Machine-learning estimates, not calculations

ML-predicted r2SCAN+rVV10 gives Nb₅Te₄(110) covered by NbGa₃(001) an interface separation energy of 1.28 J m-2.

ML-predicted r2SCAN+rVV10 predicts that Cr(110) on Ca-ended CaZrO3(010) (orthorhombic perovskite structure) (remark: this method failed a lab check: a work of adhesion's change between two substrates) has a work of interfacial separation per unit area of 1.3 J m-2.

ML-predicted r2SCAN+rVV10 gives LuPO₄(100) covered by SrTl(111) (remark: this method failed a lab check: work of separation) an interface separation energy of 0.85 J m-2.

ML-predicted r2SCAN+rVV10 gives MnTiO₃(0001) covered by Ni₂In₃(101̄0) (remark: this method failed a lab check: work of separation) an interface separation energy of 1.4 J m-2.

ML-predicted r2SCAN+rVV10 gives TmTl(110) covered by Hf₅Te₄(100) an interface separation energy of 1.25 J m-2.

ML-predicted r2SCAN+rVV10 predicts that LuMg(110) covered by TmTl(111) has an interface separation energy of 2 J m-2.

ML-predicted r2SCAN+rVV10 gives R-3m Sb2Te3(0001) on P63mc CdSe(0001)B an interface separation energy of 0.39 J m-2.

ML-predicted r2SCAN+rVV10 predicts that Ca₃WO₆(010) covered by Ge(110) has an interface separation energy of 1.3 J m-2.